Estimates, from a fitted model

For each compound: ML-estimated Debye temperature θ_D [K]; ML-estimated CTE [10⁻⁶/K]; ML-estimated atomic volume [Å³]
FV2, 441 12 12.12
YCo2Pb9, 139 20 25.5
LaV0.2Cr0.8Ge3 [P63/mmc], 272 15 19.12
Ba3Tl, 118 22 47.8
Er4Fe7Sb6, 262 13 18.86
YbPd5Pt2, 249 11 15.65
SrSi12Ir4, 373 9 15.53
LaB3Pt, 428 7.9 12.93
Li0.24Na0.06TaS2, 249 13 18.76
AlIr2, 321 9 14.12
Rb6Ca3Ni6Sb2P6, 220 23 25.6
Rh3In5 [P-1], 267 13 18.71
Zr2NiSb3, 298 12 21.6
CsFe2P2, 325 17 21.1
Ca2Mn3Al3Rh7, 336 11 15.94
TaCl2O, 218 18 20.3
CsCu3Ge2, 211 24 20.8
V0.13Fe0.87, 452 11 11.93
Ni3HgN, 273 12 11.65
CoKLaO6Ta, 451 10 12.42
NbW2, 337 5.1 16.82
Tm4ZnO13 [P4/mnc], 381 11 12.09
BaMgAsH, 295 16 22.9
K6TlP4, 215 30 30.5
Hf2.44Ni2Sn0.56, 284 10 17.10
Sr5Eu4Zr4Au2O22, 389 8.0 13.99
AlPSe3, 207 14 23.9
CaPd [Pm-3m], 235 20 21.7
Mn3B, 571 12 9.98
potassium magnesium chloride, 293 29 24.2
Ca0.41Sr0.59Pd3P, 226 15 17.29
BaIn5, 184 19 29.3